# Values estimated by a neural network for possibly hypothetical materials (not first-principles results)

compound	symmetry	case	theory	tensile surface stress averaged over directions [N/m]
Al2Ca3Sb4	C2/c	(11-1) facet	ML-r²SCAN	0.32